Estimates from a network trained on simulations for real and hypothetical materials (not simulated directly):

We ran ML-HSE06 + SOC on the Al₀.₇₅Ga₀.₂₅As₀.₃₁₂₅P₀.₅₆₂₅Sb₀.₁₂₅/GaAs heterojunction on a (110) Ge substrate and found that its estimated bandgap of the second layer is 1.3 eV. When the InP/In₀.₀₆₂₅Al₀.₈₁₂₅Ga₀.₁₂₅Sb heterojunction on a (001) InSb₀.₆₈₇₅P₀.₃₁₂₅ substrate is calculated with ML-HSE06 + SOC, the estimated bandgap of the second layer is 1.2 eV. When the In₀.₁₈₇₅Al₀.₆₈₇₅Ga₀.₁₂₅N/InAlN (25% In) heterojunction on a (0001) GaN substrate is calculated with ML-HSE06 + SOC, the estimated bandgap of the second layer is 3.5 eV. When the In₀.₁₂₅Ga₀.₈₇₅As₀.₁₈₇₅Sb₀.₈₁₂₅/In₀.₉₃₇₅Ga₀.₀₆₂₅P₀.₃₁₂₅Sb₀.₆₈₇₅ heterojunction on a (001) GaSb substrate is calculated with ML-HSE06 + SOC, the estimated bandgap of the second layer is 0.22 eV. We ran ML-HSE06 + SOC on In0.125Ga0.875As0.1875P0.8125/GaAs0.5625P0.4375 on GaP(001) and found that its estimated bandgap of the second layer is 1.8 eV. We ran ML-HSE06 + SOC on the Al₀.₅₆₂₅Ga₀.₄₃₇₅As₀.₅₆₂₅P₀.₄₃₇₅/ZnMgSe (62.5% Zn) heterojunction on a (001) In₀.₃₇₅Al₀.₆₂₅As substrate and found that its estimated bandgap of the second layer is 2.5 eV. We ran ML-HSE06 + SOC on the Al₀.₉₃₇₅Ga₀.₀₆₂₅As₀.₀₆₂₅Sb₀.₉₃₇₅/InAsP (81.25% P) heterojunction on a (001) GaSb substrate and found that its estimated bandgap of the second layer is 0.8 eV. When the InGaAs (56.25% In)/In₀.₆₈₇₅Al₀.₁₈₇₅Ga₀.₁₂₅P heterojunction on a (001) AlP substrate is calculated with ML-HSE06 + SOC, the estimated bandgap of the second layer is 1.7 eV. We ran ML-HSE06 + SOC on the In₀.₃₁₂₅Ga₀.₆₈₇₅As₀.₈₁₂₅P₀.₁₈₇₅/Al₀.₅Ga₀.₅As₀.₅₆₂₅Sb₀.₄₃₇₅ heterojunction on a (001) In₀.₆₈₇₅Al₀.₃₁₂₅P substrate and found that its estimated bandgap of the second layer is 1.4 eV. When the AlGaP (81.25% Al)/ZnSe heterojunction on a (001) Al₀.₄₃₇₅Ga₀.₅₆₂₅P substrate is calculated with ML-HSE06 + SOC, the estimated bandgap of the second layer is 2.3 eV. We ran ML-HSE06 + SOC on the GaAs/HgZnS (31.25% Hg) heterojunction on a (001) GaAs substrate and found that its estimated bandgap of the second layer is 2.0 eV. When the InP/In₀.₄₃₇₅Al₀.₄₃₇₅Ga₀.₁₂₅As heterojunction on a (110) GaAs₀.₅Sb₀.₅ substrate is calculated with ML-HSE06 + SOC, the estimated bandgap of the second layer is 1.3 eV. When the AlGaP (87.5% Al)/HgZnSe (31.25% Hg) heterojunction on a (110) GaAs substrate is calculated with ML-HSE06 + SOC, the estimated bandgap of the second layer is 1.3 eV. When In0.5625Al0.4375As0.9375Sb0.0625/In0.0625Al0.9375As0.0625Sb0.9375 on In0.75Al0.25As(001) is calculated with ML-HSE06 + SOC, the estimated bandgap of the second layer is 1.2 eV. We ran ML-HSE06 + SOC on the Al₀.₉₃₇₅Ga₀.₀₆₂₅As₀.₃₁₂₅Sb₀.₆₈₇₅/GaSb heterojunction on a (001) InAs₀.₉₃₇₅Sb₀.₀₆₂₅ substrate and found that its estimated bandgap of the second layer is 0.57 eV. We ran ML-HSE06 + SOC on InAs/Al0.75Ga0.25Sb on In0.1875Ga0.8125As(110) and found that its estimated bandgap of the second layer is 0.7 eV. We ran ML-HSE06 + SOC on AlSb/In0.4375Al0.5625As0.5P0.5 on GaAs(001) and found that its estimated bandgap of the second layer is 1.9 eV. When the In₀.₃₁₂₅Al₀.₁₂₅Ga₀.₅₆₂₅As/ZnSeTe (6.25% Te) heterojunction on a (001) InP substrate is calculated with ML-HSE06 + SOC, the estimated bandgap of the second layer is 1.8 eV. We ran ML-HSE06 + SOC on the GaN/InAlN (6.25% In) heterojunction on a (101̄0) ZnO substrate and found that its estimated bandgap of the second layer is 4.3 eV. When the GaAs/In₀.₁₂₅Al₀.₆₈₇₅Ga₀.₁₈₇₅P heterojunction on a (001) AlAs₀.₆₂₅P₀.₃₇₅ substrate is calculated with ML-HSE06 + SOC, the estimated bandgap of the second layer is 2.1 eV. We ran ML-HSE06 + SOC on the GaAsP (43.75% P)/AlPSb (6.25% Sb) heterojunction on a (001) GaAs₀.₁₂₅P₀.₈₇₅ substrate and found that its estimated bandgap of the second layer is 1.8 eV. We ran ML-HSE06 + SOC on the Zn₀.₂₅Cd₀.₇₅S₀.₅Te₀.₅/AlGaSb (12.5% Al) heterojunction on a (001) GaSb substrate and found that its estimated bandgap of the second layer is 0.7 eV. When the InAsSb (6.25% Sb)/Al₀.₅Ga₀.₅As₀.₆₈₇₅P₀.₃₁₂₅ heterojunction on a (001) GaSb substrate is calculated with ML-HSE06 + SOC, the estimated bandgap of the second layer is 0.6 eV. When the InAs/AlAsSb (75% Sb) heterojunction on a (001) InP₀.₆₈₇₅Sb₀.₃₁₂₅ substrate is calculated with ML-HSE06 + SOC, the estimated bandgap of the second layer is 1.4 eV.